Neural-network predictions for possibly hypothetical materials.

| compound | space group | case | theory | remark | transition level above valence band (+1/0) [eV] |
|---|---|---|---|---|---|
| CaO4Se | C2/c | oxygen vacancy (VO) | ML-r²SCAN with HSE06 band edges | further charges may be stable | 1.33 |